Machine-learning estimates, not calculations

Q: What does surrogate HSE give for the Sb-O pair (Sb_Si–Oᵢ) in 4H-silicon carbide?
A: The pairing energy (Sb_Si• + Oᵢ× ⇌ (Sb_Si–Oᵢ)•, positive = bound) is -0.06 eV.

Q: What does ML-predicted HSE give for the Br-Cl pair (Br_O–Cl_O) in sapphire (alumina)?
A: The pairing energy (Br_O′ + Cl_O• ⇌ (Br_O–Cl_O)×, positive = bound) is 1.15 eV.

Q: What does surrogate HSE give for the Ge-Li pair (Ge_Ga–Liᵢ) in wurtzite gallium nitride [P6₃mc]?
A: The pairing energy (Ge_Ga• + Liᵢ• + 2 e⁻ ⇌ (Ge_Ga–Liᵢ)×, positive = bound) is -0.47 eV.

Q: What does ML-estimated HSE give for the Hf-P pair (Hf_In–P_Zn) in InGaZnO₄ (IGZO) [P2/m] (alloy with ordered site occupancy)?
A: The pairing energy (Hf_In• + P_Zn• ⇌ (Hf_In–P_Zn)••, positive = bound) is -0.08 eV.